According to ML-r2SCAN+U shifted to the HSE06 gap, Co2O3I in Cmce, orthorhombic has a lowest photon energy with direct absorption coefficient α_dir ≥ 1 μm⁻¹ of 1.39 eV.
According to ML-r2SCAN shifted to the HSE06 gap, KIrF6 in C2/m has a lowest photon energy with direct absorption coefficient α_dir ≥ 1 μm⁻¹ of 2.30 eV.
According to ML-r2SCAN+rVV10 shifted to the HSE06 gap, Tl2OsBr2Cl4 in C2/m, monoclinic has a lowest photon energy with direct absorption coefficient α_dir ≥ 1 μm⁻¹ of 1.69 eV.
At the ML-r2SCAN+rVV10 shifted to the HSE06 gap level, K7NaAg2Te8Pt3 in P-3m1, trigonal shows a lowest photon energy with direct absorption coefficient α_dir ≥ 1 μm⁻¹ of 1.56 eV.
According to ML-r2SCAN+U shifted to the HSE06 gap, HfMn2SbO7 in P1 has a lowest photon energy with direct absorption coefficient α_dir ≥ 1 μm⁻¹ of 2.27 eV.
According to ML-r2SCAN+rVV10 shifted to the HSE06 gap, NiSb2Se6 in C2, monoclinic has a lowest photon energy with direct absorption coefficient α_dir ≥ 1 μm⁻¹ of 0.87 eV.
According to ML-r2SCAN+rVV10 shifted to the HSE06 gap, Rb8TiHg9Br29F in I4mm, tetragonal has a lowest photon energy with direct absorption coefficient α_dir ≥ 1 μm⁻¹ of 2.50 eV.
According to ML-r2SCAN shifted to the HSE06 gap, Pr2Co3Y4S12 in P-1, triclinic has a lowest photon energy with direct absorption coefficient α_dir ≥ 1 μm⁻¹ of 2.01 eV.